Estimates, from a fitted model

Table. ML-estimated bulk modulus [gigapascals].
LaSb2C2, 60
InP0.75As0.25, 65
Ti2RuH6, 121
Sr3Li2Zn3P5F15, 46.5
PdNiN2, 182
Fe0.44Ti2.56O4, 188
chromium trihydride (CrH3) (Pm-3n), 76
As4H4NClO6, 25.0